Machine-learning estimates, not calculations

{"formula": "MgSiN2(010) on a cubic C(110) substrate", "xc": "surrogate r2SCAN+rVV10", "ideal work of separation (W_sep) [J m-2]": 2.19}
{"formula": "HfSiS(001) on a PdGa(111) substrate", "xc": "surrogate r2SCAN+rVV10", "ideal work of separation (W_sep) [J m-2]": 1.13}
{"formula": "InSb(110) on a ZrSe2(0001) substrate", "xc": "surrogate r2SCAN+rVV10", "ideal work of separation (W_sep) [J m-2]": 0.23}
{"formula": "YB12(111) on a TaBO4(110) substrate", "xc": "surrogate r2SCAN+rVV10", "remark": "this method failed a lab check: work of separation", "ideal work of separation (W_sep) [J m-2]": 2.22}
{"formula": "Fm-3m LaTe(100) on Fd-3m YPt2(110)", "xc": "surrogate r2SCAN+rVV10", "ideal work of separation (W_sep) [J m-2]": 1.99}
{"formula": "Al(001)/MoB2(01−12) interface", "xc": "surrogate r2SCAN+rVV10", "remark": "this method has passed no lab check, and failed one on pairs that react", "separation work [J m-2]": 3.28}
{"formula": "Fd-3m HfW2(111) on Pm-3m ZrRh3(111)", "xc": "surrogate r2SCAN+rVV10", "ideal work of separation (W_sep) [J m-2]": 5.54}
{"formula": "MoSi2(001) on a bixbyite-type Pr2O3(110) substrate", "xc": "surrogate r2SCAN+rVV10", "remark": "this method failed a lab check: work of separation", "ideal work of separation (W_sep) [J m-2]": 1.67}
{"formula": "RhSi(111) on a Pr(0001) substrate", "xc": "surrogate r2SCAN+rVV10", "ideal work of separation (W_sep) [J m-2]": 3.78}
{"formula": "La(001)/Na2O(111) interface", "xc": "surrogate r2SCAN+rVV10", "remark": "this method failed a lab check: a work of adhesion's change between two substrates", "separation work [J m-2]": 0.95}
{"formula": "Na2PtO2(011) on a CuAlTe2(103) substrate", "xc": "surrogate r2SCAN+rVV10", "ideal work of separation (W_sep) [J m-2]": 0.64}
{"formula": "PdGa(110) on a CaSe(100) substrate", "xc": "surrogate r2SCAN+rVV10", "remark": "this method failed a lab check: work of separation", "ideal work of separation (W_sep) [J m-2]": 1.04}
{"formula": "Na(110)/Sc-terminated ScB2(0001) interface", "xc": "surrogate r2SCAN+rVV10", "remark": "this method has passed no lab check, and failed one on pairs that react", "separation work [J m-2]": 1.09}
{"formula": "PtSi(011) on a ThRh3(100) substrate", "xc": "surrogate r2SCAN+rVV10", "ideal work of separation (W_sep) [J m-2]": 4.64}
{"formula": "SrPd5(10-10) on a Pt(100) substrate", "xc": "surrogate r2SCAN+rVV10", "ideal work of separation (W_sep) [J m-2]": 3.37}
{"formula": "P21/c Co2Al9(101) on P63/mmc Hf(0001)", "xc": "surrogate r2SCAN+rVV10", "ideal work of separation (W_sep) [J m-2]": 3.97}
{"formula": "NbO(100) on a Ba2CaWO6(001) substrate", "xc": "surrogate r2SCAN+rVV10", "remark": "this method failed a lab check: work of separation", "ideal work of separation (W_sep) [J m-2]": 3.91}
{"formula": "R-3m Y2C(10-14) on Fm-3m TaC(100)", "xc": "surrogate r2SCAN+rVV10", "ideal work of separation (W_sep) [J m-2]": 2.37}
{"formula": "NbGa3(101) on a TaTe2(20-1) substrate", "xc": "surrogate r2SCAN+rVV10", "ideal work of separation (W_sep) [J m-2]": 1.06}
{"formula": "PtGe(001) on a hexagonal NbN(10-10) substrate", "xc": "surrogate r2SCAN+rVV10", "ideal work of separation (W_sep) [J m-2]": 1.48}
{"formula": "ThSe(100) on a ZrS(001) substrate", "xc": "surrogate r2SCAN+rVV10", "ideal work of separation (W_sep) [J m-2]": 0.81}
{"formula": "Pa-3 PdAs2(100) on Fm-3m KCl(100)", "xc": "surrogate r2SCAN+rVV10", "remark": "this method failed a lab check: work of separation", "ideal work of separation (W_sep) [J m-2]": 0.32}
{"formula": "TaGe2(0001) on an Al(111) substrate", "xc": "surrogate r2SCAN+rVV10", "ideal work of separation (W_sep) [J m-2]": 2.89}
{"formula": "Be(0001) on BaO-ended BaTiO3(001) (cubic perovskite structure)", "xc": "surrogate r2SCAN+rVV10", "remark": "this method failed a lab check: a work of adhesion's change between two substrates", "separation work [J m-2]": 0.82}
{"formula": "Sn(100) on a t-ZrO2(100) substrate", "xc": "surrogate r2SCAN+rVV10", "remark": "this method failed a lab check: work of separation", "ideal work of separation (W_sep) [J m-2]": 0.6}
{"formula": "Pt3Si(10-1) on a PrH2(110) substrate", "xc": "surrogate r2SCAN+rVV10", "ideal work of separation (W_sep) [J m-2]": 2.61}
{"formula": "Nb3Al2C(110) on a cubic SrZrO3(110) substrate", "xc": "surrogate r2SCAN+rVV10", "remark": "this method failed a lab check: work of separation", "ideal work of separation (W_sep) [J m-2]": 2.01}
{"formula": "ZrMo2(100) on a Cu2CdGeTe4(001) substrate", "xc": "surrogate r2SCAN+rVV10", "remark": "this method failed a lab check: work of separation", "ideal work of separation (W_sep) [J m-2]": 3.02}
{"formula": "SiO2(001) (I-42d) on a CaO2(001) substrate", "xc": "surrogate r2SCAN+rVV10", "ideal work of separation (W_sep) [J m-2]": 0.95}
{"formula": "Ta(100) on a Sr3BiN(100) substrate", "xc": "surrogate r2SCAN+rVV10", "remark": "this method failed a lab check: work of separation", "ideal work of separation (W_sep) [J m-2]": 1.53}
{"formula": "Pmmn RuB2(110) on P4/mmm CoPt(001)", "xc": "surrogate r2SCAN+rVV10", "ideal work of separation (W_sep) [J m-2]": 4.59}
{"formula": "La(001)/C54-structured TiSi2(010) interface", "xc": "surrogate r2SCAN+rVV10", "remark": "this method has passed no lab check, and failed one on pairs that react", "separation work [J m-2]": 2.79}